| compound | symmetry | theory | strongest infrared line's intensity [km/mol] |
|---|---|---|---|
| AuScO2 | R-3m | ML-r²SCAN | 2199 |
| H2CrO4 | Pnma | ML-r2SCAN+U and HSE06 | 3118 |
| Cs3KBa2Cd4S8 | C2/m | ML-r2SCAN+rVV10 and r2SCAN | 786 |
| BaAg2HfSe4 | I222 | ML-r2SCAN+rVV10 and r2SCAN | 268 |
| AuOBr | R-3 | ML-r²SCAN | 183 |
| K4SbTeBr6Cl5 | P-1 | ML-r2SCAN+rVV10 and r2SCAN | 556 |
| CoSnF6 | R-3 | ML-PBEsol+U | 673 |
| ZnIn2SiGe6Sb5 | C2/c | ML-r2SCAN+rVV10 and r2SCAN | 226 |
| Dy2Ge2O7 (dysprosium pyrogermanate) | P2 | ML-r²SCAN | 899 |
| KLiSe3 | C2/c | ML-r2SCAN+rVV10 and r2SCAN | 182 |
| BeZnNiWO6 | P21 | ML-r2SCAN+U and HSE06 | 1097 |
| Cu2SbFeSe4 | I-4 | ML-r²SCAN | 391 |